PdPtF4 (C2/c)
functional: ML-r2SCAN
Debye temperature T_D: 190 K

CaAl₆Cu₄P₂Ir (P4mm)
functional: ML-r2SCAN
Debye temperature T_D: 432 K